Surrogate-model predictions

At the ML-predicted r²SCAN+rVV10 level, Cu(110)/BaNb₇O₉(001) shows a work of separation of 1.39 J/m². According to ML-predicted r²SCAN+rVV10, P63/mmc MnBi(10-10) on P6/mmm LaGa2(10-12) has a work of separation of 1.51 J/m². At the ML-predicted r²SCAN+rVV10 level, HfMo₂(100)/MnSe(100) (remark: this method failed a lab check: work of separation) shows a work of separation of 2.78 J/m². At the ML-predicted r²SCAN+rVV10 level, bcc W(110)/KLaS₂(0001) (remark: this method failed a lab check: work of separation) shows a work of separation of 0.33 J/m².